Bear in mind that GdNi2Bi2 has an ML-estimated lattice thermal conductivity of 2.8 W/mK.